Estimates from a network trained on simulations for known or invented materials

When Te8V5 [No. 12] is calculated with ML-r2SCAN, quasi-harmonic to first order, the mean linear thermal expansion at 300 K by r2SCAN is 14.2 10⁻⁶/K. We ran ML-r2SCAN+rVV10 on AsCu [No. 90] and found that its mean linear thermal expansion at 300 K is 12.7 ppm/K. When HfPd5 [No. 216] is calculated with ML-r2SCAN, quasi-harmonic to first order, the mean linear thermal expansion at 300 K by r2SCAN is 11.0 10⁻⁶/K. We ran ML-DFT (r2SCAN) on Ge4O23P3Ta3 [No. 11] and found that its mean linear thermal expansion at 300 K is 3.2 ppm/K. When ScNb4SiC [R-3m] is calculated with ML-DFT (r2SCAN), the mean linear thermal expansion at 300 K is 6.1 ppm/K. We ran ML-DFT (r2SCAN) on C2Hf3Si [No. 194] and found that its mean linear thermal expansion at 300 K is 6.5 ppm/K. When AsMnO8Sc2 [No. 164] is calculated with ML-DFT (r2SCAN), the mean linear thermal expansion at 300 K is 6.4 ppm/K. When Rb2TaNbO6 [P3] is calculated with ML-DFT (r2SCAN), the mean linear thermal expansion at 300 K is 13.4 ppm/K. When Ga16Ge5SnTi2 [No. 51] is calculated with ML-DFT (r2SCAN), the mean linear thermal expansion at 300 K is 15.7 ppm/K. We ran ML-r2SCAN+rVV10, quasi-harmonic to first order on Al4Ga8Si7Sb12 [Pmn21] and found that its mean linear thermal expansion at 300 K by r2SCAN is 5.2 10⁻⁶/K. When Sb3Se4 [No. 220] is calculated with ML-r2SCAN, quasi-harmonic to first order, the mean linear thermal expansion at 300 K by r2SCAN is 22.8 10⁻⁶/K. When Ca5Ir2Zn5 [C2/m] is calculated with ML-r2SCAN, quasi-harmonic to first order, the mean linear thermal expansion at 300 K by r2SCAN is 16.2 10⁻⁶/K. We ran ML-r2SCAN, quasi-harmonic to first order on SrVO3 [Cmcm] and found that its mean linear thermal expansion at 300 K by r2SCAN is 6.5 10⁻⁶/K. We ran ML-DFT (r2SCAN) on CaGe2Ir2 [No. 139] and found that its mean linear thermal expansion at 300 K is 9.4 ppm/K. When Bi2In2LaSb2Zn [No. 11] is calculated with ML-DFT (r2SCAN), the mean linear thermal expansion at 300 K is 15.9 ppm/K. When Si7Ni2Rh2W4 [P-3m1] is calculated with ML-r2SCAN, quasi-harmonic to first order, the mean linear thermal expansion at 300 K by r2SCAN is 7.3 10⁻⁶/K. When Pd2Bi [Cmme] is calculated with ML-r2SCAN, quasi-harmonic to first order, the mean linear thermal expansion at 300 K by r2SCAN is 16.3 10⁻⁶/K. We ran ML-r2SCAN, quasi-harmonic to first order on Ca5Sn3 [P-1] and found that its mean linear thermal expansion at 300 K by r2SCAN is 15.8 10⁻⁶/K. When Sn2Ta [No. 180] is calculated with ML-DFT (r2SCAN), the mean linear thermal expansion at 300 K is 10.3 ppm/K. When HfO3Tl2 [No. 63] is calculated with ML-r2SCAN, quasi-harmonic to first order, the mean linear thermal expansion at 300 K by r2SCAN is 14.0 10⁻⁶/K. When Os6Pd2Zn [No. 1] is calculated with ML-r2SCAN, quasi-harmonic to first order, the mean linear thermal expansion at 300 K by r2SCAN is 7.3 10⁻⁶/K. When HoTaN2 [P-31m] is calculated with ML-r2SCAN, quasi-harmonic to first order, the mean linear thermal expansion at 300 K by r2SCAN is 5.9 10⁻⁶/K. We ran ML-r2SCAN, quasi-harmonic to first order on BiNb2S4 [No. 5] and found that its mean linear thermal expansion at 300 K by r2SCAN is 9.7 10⁻⁶/K. When BeMgO4Sr2 [No. 121] is calculated with ML-r2SCAN, quasi-harmonic to first order, the mean linear thermal expansion at 300 K by r2SCAN is 11.2 10⁻⁶/K.